# Predictions of a model fitted to DFT for real and hypothetical materials (not calculations)

formula	space group	theory	predicted band gap [eV]
BaO<sub>4</sub>SnSr	Cmcm, No. 63	ML-DD-RSH-CAM with spin-orbit coupling	5.73